ML-r²SCAN predicts that Ba2Lu2O5 in C2/m has an ionic permittivity of 13.4. ML-r²SCAN gives NaAsSeO₆ in P312 a single-crystal elastic constant C33 of 72 GPa.